crystal  theory  barrier height ΦBn [eV]
Zr (0001) coating on zircon-structured ScPO4 (100)  ML-r2SCAN+rVV10 with HSE06 band edges  1.7
V (110) coating on rhombohedral trifluoride-structured AlF3 (11−20)  ML-r2SCAN+rVV10 with HSE06 band edges  3.3
In(101) on MgTiO3(10−14) (ilmenite structure)  ML-r2SCAN+rVV10 with HSE06 band edges  0.9
Bi(0001) on CaTiO3(100) (orthorhombic perovskite structure)  ML-r2SCAN+rVV10 with HSE06 band edges  0.5
Ni (001) coating on matlockite-structured LaOBr (001)  ML-r2SCAN+rVV10 with HSE06 band edges  1.4
CuPd (110) coating on matlockite-structured LaOCl (001)  ML-r2SCAN+rVV10 with HSE06 band edges  2.0
W (110) coating on ilmenite-structured MgTiO3 (0001)  ML-r2SCAN+rVV10 with HSE06 band edges  0.6
Ga(010) on Al-ended LiAlO2(101) (γ-LiAlO2 structure)  ML-r2SCAN+rVV10 with HSE06 band edges  2.9